The numbers that follow are not calculations or measurements: all are machine-learned estimates of what the specified method would give. Some random noise has been added.

The ML-estimated r2SCAN number for the segregation energy of N on the Si sublattice at the Si(110) face beneath a layer of Cr3Si (remark: an idealized interface) is -2.8 eV.
Here the relaxed work of separation for the Ir(111)/O-ended delafossite-type PtCoO2(0001) interface after the addition of 8.3 H atoms per square nanometre (remark: not checked against measurements) is given by ML-estimated r2SCAN as 0.4 J/m2.
In this work, the total cluster binding energy for the vacancy-dopant cluster Mg2NV in Ge (remark: all defects neutral) at the ML-estimated HSE06 level is 4.1 eV.
ML-estimated r2SCAN | an extra Ta atom between lattice sites at the plane of contact between Ga (α-gallium) and Si(111) (remark: an idealized interface) | interfacial segregation energy (energy at the preferred interface site, taking the semiconductor interior as zero) | -2.5 eV
In the ML-estimated HSE06 description of a defect pair in SiGe with the Pt interstitial next to one Se atom in place of a host Si atom, the defect-pair binding energy (all species neutral, positive for attraction) is 1.1 eV.
The entry for Bi at a site normally held by Al adjacent to Mn substituting for Al in wurtzite AlN records the ML-estimated HSE06 neutral-pair binding energy as about 0.8 eV.
Evaluating the defect-defect binding energy for an adsorbed B atom and the Ni-on-W substitution on neighbouring sites in monolayer WSe2 (remark: all defects neutral) with ML-estimated HSE06 gives about 2.87 eV.
Estimated relaxed work of adhesion for Cu(111) on monoclinic tungsten trioxide-type WO3(010) with S at an areal density of 7.2 nm^-2 trapped beneath the film (remark: this method failed a lab check: a work of adhesion's change between two substrates) (ML-estimated r2SCAN+rVV10): about 0.3 J/m².
For a system consisting of the complex formed when an extra O atom between lattice sites joins the SV cluster in silicon, the ML-estimated HSE06 incremental binding energy (separate cluster and interstitial minus the combined complex, all neutral) is about 2.5 eV.
Evaluating the association energy (energy released on pairing, with all species neutral) for Si occupying one O site as a nearest neighbour of N at an interstitial site in SnO with ML-estimated HSE06 gives 2.40 eV.
System: an extra Ru atom between lattice sites at the junction of PdSi and SiGe(110) (remark: an idealized interface); functional: ML-estimated r2SCAN; best-site segregation energy: about -1.70 eV.
We report the ML-estimated r2SCAN work of separation (relaxed separated slabs minus the joined interface, per unit area, with the impurity on its preferred side) for an overlayer of RuAl(110) on CaF2(110) (fluorite structure) with a sheet density of 1.2e15 N atoms per cm² at the buried interface (remark: not checked against measurements) as about 0.3 J/m2.
